Estimated by a model fitted to DFT

Compound & Space group & Case & Theory & Result \\
\hline
4H-CSi & - & S$_\text{Si}$-Au$_\text{C}$ complex & estimated hybrid DFT (HSE06) & binding energy for Fermi energy at the valence band edge (positive if bound) 0.39 eV \\
AsGa & - & N$_\text{As}$-Ba$_\text{Ga}$ complex & estimated hybrid DFT (HSE06) & binding energy for Ba$_\text{Ga}^{+}$ + N$_\text{As}^{0}$ -> (Ba$_\text{Ga}$-N$_\text{As}$)$^{+}$ (positive if bound) 0.98 eV \\
monoclinic HfO$_2$ & - & Na$_\text{i}$-Lu$_\text{Hf}$ complex & ML-hybrid DFT (HSE06) & binding energy for Lu$_\text{Hf}^{0}$ + Na$_\text{i}^{+}$ -> (Lu$_\text{Hf}$-Na$_\text{i}$)$^{+}$ (positive if bound) 0.13 eV \\
beta-Ga2O3 & C2/m & Te on O's site next to Zn on Ga's site & ML-predicted hybrid DFT (HSE06) & binding energy for Te$_\text{O}^{4+}$ + Zn$_\text{Ga}^{-}$ -> (Te$_\text{O}$-Zn$_\text{Ga}$)$^{3+}$ (positive if bound) 2.4 eV \\